Machine-learning estimates, not calculations

estimated r²SCAN+rVV10 predicts that the rhombohedral RbDyS2(10-14)/monoclinic Cu2SiS3(010) interface has a work of interfacial separation of 0.6 J m⁻².

estimated r²SCAN+rVV10 predicts that Pnma GdGaO3(100) on R-3c Ga2O3(01-12) has a work of interfacial separation of 1.7 J m⁻².

estimated r²SCAN+rVV10 gives the cubic Nb3Sn(100)/B2 ErMg(100) interface a work of interfacial separation of 3 J m⁻².

estimated r²SCAN+rVV10 gives Os(0001) on SrHfO3(001) (orthorhombic perovskite structure) (remark: this method failed a lab check: a work of adhesion's change between two substrates) a work of separation (WoS) of 1.5 J m⁻².

estimated r²SCAN+rVV10 predicts that Mg(0001) on LiTaO3(10−10) (lithium niobate structure) (remark: this method failed a lab check: a work of adhesion's change between two substrates) has a work of separation (WoS) of 1.2 J m⁻².

estimated r²SCAN+rVV10 predicts that P63/mmc Re(10-10) on P-3m1 CaMg2Sb2(0001) (remark: this method failed a lab check: work of separation) has a work of interfacial separation of 2 J m⁻².

estimated r²SCAN+rVV10 predicts that the tetragonal Ti4O5(001)/cubic MgPd(100) interface has a work of interfacial separation of 2.1 J m⁻².

estimated r²SCAN+rVV10 predicts that Fm-3m Ni(111) on Pbcn Mo2C(010) has a work of interfacial separation of 4.4 J m⁻².

estimated r²SCAN+rVV10 gives the tetragonal BaO2(001)/cubic Si(110) interface a work of interfacial separation of 2.9 J m⁻².

estimated r²SCAN+rVV10 predicts that the cubic Nb3Sn(110)/fcc Co(110) interface has a work of interfacial separation of 4.5 J m⁻².

estimated r²SCAN+rVV10 gives the tetragonal TiSb2(110)/hexagonal Ti(0001) interface a work of interfacial separation of 3 J m⁻².

estimated r²SCAN+rVV10 predicts that Pm-3m TbHg(110) on Im-3m Ta(110) has a work of interfacial separation of 3 J m⁻².

estimated r²SCAN+rVV10 gives the trigonal La2O2S(0001)/trigonal MgO2H2(0001) interface a work of interfacial separation of 0.7 J m⁻².

estimated r²SCAN+rVV10 predicts that the tetragonal Ir3Si(001)/kesterite Cu2ZnSnS4(001) interface (remark: this method failed a lab check: work of separation) has a work of interfacial separation of 2.1 J m⁻².

estimated r²SCAN+rVV10 predicts that the hexagonal HfB2(10-11)/β-WP2(010) interface has a work of interfacial separation of 2.1 J m⁻².

estimated r²SCAN+rVV10 gives the Sc-terminated ScB2(0001) (aluminium diboride structure)/Al3Sc(111) interface (remark: this method has passed no lab check, and failed one on pairs that react) a work of separation (WoS) of 2.7 J m⁻².